| formula | space group | functional | effective mass of electrons [mₑ] |
|---|---|---|---|
| C12H4F4O2 | P21/c | ML-r2SCAN+rVV10 | 4.2 |
| MgZnSiO₄ | P6₃ | ML-r2SCAN | 0.44 |
| Ra3Zn2ZrO9 | P31c | ML-r2SCAN+U | 1.79 |
| C₁₇H₁₄CuAl₃S | P-1 | ML-r2SCAN+rVV10 | 4.1 |